README: all listed values are machine-learned estimates of what the stated method would give and should not be cited as calculations or measurements. Some random noise has been added.

If ML-predicted HSE06 is used for one Hf atom in an interstitial position and Pt at a site normally held by In side by side in zinc-blende InP (remark: all defects neutral), the resulting pairwise binding energy is about 1.9 eV.
This section concerns the N interstitial as a nearest neighbour of the P-on-C substitution in 3C-SiC (remark: all defects neutral), whose pairwise binding energy in ML-predicted HSE06 is 1.9 eV.
With exchange and correlation described by ML-predicted r2SCAN, the interface segregation energy (lowest-energy interface site minus semiconductor bulk site) for one Ga atom in place of a host Si atom at the ScRu/Si(001) interface (remark: an idealized interface) is -0.8 eV.
In this work, the binding energy (cost of moving the two defects far apart, all species neutral) for the Mo vacancy and P occupying one S site side by side in bulk 2H-MoS2 at the ML-predicted HSE06 level is about 1.49 eV.
For the first-neighbour pair formed by a single Cr atom replacing Zr and Fe occupying one Zr site in Hf0.5Zr0.5O2 in hafnia's polar orthorhombic form, with Hf and Zr in alternate (001) planes, the binding energy (energy released when two neutral defects form a neutral pair) expected from ML-predicted HSE06 is 1.3 eV.
For a system consisting of one Sn atom in place of a host B atom in the first coordination shell of one W atom in an interstitial position in zinc-blende BAs (remark: all defects neutral), the ML-predicted HSE06 defect-defect binding energy is -0.4 eV.
Note that the ML-predicted r2SCAN bulk-to-interface transfer energy (dopant energy at the best interface site minus that in the semiconductor) for the GdSi/Si(110) interface with an extra W atom between lattice sites (remark: an idealized interface) is about -4.6 eV.
Next is a substitutional N atom at the CaGe/SiGe(001) interface (remark: an idealized interface), where ML-predicted r2SCAN puts the segregation energy (negative when the best interface site is more stable than a site inside the semiconductor) at -0.9 eV.
If ML-predicted r2SCAN is used for a substitutional Be atom at the interface of Si(001) with an overlayer of NbC (remark: an idealized interface), the resulting best-site segregation energy (interface minus semiconductor interior) is -1.93 eV.
Note that the ML-predicted r2SCAN+rVV10 relaxed separation work for the Ga(010)/NiSi2(110) (fluorite structure) junction incorporating F impurities at 1.4e15 cm⁻² (remark: this method has passed no lab check, and failed one on pairs that react) is 0.5 J/m2.
In the ML-predicted r2SCAN description of the In(101)/Si2N2O(010) (sinoite structure) stack with N at a coverage of 0.22 ML between the layers (remark: not checked against measurements), the work of adhesion (energy per area to part the interface into relaxed surfaces, leaving the impurity where the energy is lower) is 1.9 J/m2.
The relaxed separation energy per unit area for an overlayer of CuZn(110) on GaN(10-10) (wurtzite structure) with Ti at a dose of 3.0e14 cm^-2 at the buried interface (remark: not checked against measurements), according to ML-predicted r2SCAN, is 1.9 J/m².
In the ML-predicted HSE06 description of the Cr interstitial immediately neighbouring a single Cd atom replacing Si in SiGe (F-43m), the pair binding energy (energy of the isolated neutral defects minus that of the neutral pair) is about 1.7 eV.
If you need the binding energy of the added interstitial for the vanadium interstitial added to a complex of one vacancy and two Mg on adjoining lattice sites in germanium (remark: all defects neutral), ML-predicted HSE06 gives 2.86 eV.
